Formula  Method  Remark  Result
amorphous Al0.63Ti0.19Sr0.18O1.505  ML-r²SCAN+rVV10  a learned potential made the glass  density 3.49 g/cm³
amorphous Ga14Ge6Te80  ML-DFT-HSE06  a learned potential made the glass  estimated gap without tail states 1.24 eV